Estimated by a model fitted to DFT

Within ML-predicted r2SCAN+rVV10, the rhombohedral barium titanate (11-20)/hexagonal indium nitride (11-20) interface is found to have a work of interfacial separation of 0.9 J m-2.

Within ML-predicted r2SCAN+rVV10, the trigonal tantalum hemicarbide (10-10)/trigonal platinum diselenide (0001) interface is found to have a work of interfacial separation of 2.8 J m-2.

a ruthenium(0001)/tantalum pentoxide (110) stack was studied in ML-predicted r2SCAN+rVV10 (remark: this method failed a lab check: a work of adhesion's change between two substrates), where its work of separation (WoS) equals 1.5 J m-2.

I-42d MgGeP2(101) on P42/mnm MgH2(101) was studied in ML-predicted r2SCAN+rVV10, where its work of interfacial separation equals 1 J m-2.

Within ML-predicted r2SCAN+rVV10, the α-CaF2(110)/orthorhombic perovskite gadolinium orthogallate (100) interface is found to have a work of interfacial separation of 1.6 J m-2.

Within ML-predicted r2SCAN+rVV10, the inverse perovskite Ti3AlN(111)/L12 ThRh3(111) interface is found to have a work of interfacial separation of 4.7 J m-2.

Within ML-predicted r2SCAN+rVV10, the tetragonal CuAu(110)/t-HfO2(101) interface (remark: this method failed a lab check: work of separation) is found to have a work of interfacial separation of 1 J m-2.

Within ML-predicted r2SCAN+rVV10, Cmcm Fe3Al2Si4(010) on P4/mmm MnPt(101) is found to have a work of interfacial separation of 3.1 J m-2.

Within ML-predicted r2SCAN+rVV10, an iron(110)/niobium disilicide (0001) stack (remark: this method has passed no lab check, and failed one on pairs that react) is found to have a work of separation (WoS) of 4.5 J m-2.

Within ML-predicted r2SCAN+rVV10, the cubic lanthanum dihydride (111)/hexagonal titanium(10-11) interface is found to have a work of interfacial separation of 2.2 J m-2.

I4/m Ti5Se4(110) on P4/nmm SnO(001) was studied in ML-predicted r2SCAN+rVV10 (remark: this method failed a lab check: work of separation), where its work of interfacial separation equals 0.4 J m-2.

Within ML-predicted r2SCAN+rVV10, the tetragonal diiron boride (001)/orthorhombic Cd2GeAs4(001) interface (remark: this method failed a lab check: work of separation) is found to have a work of interfacial separation of 1.7 J m-2.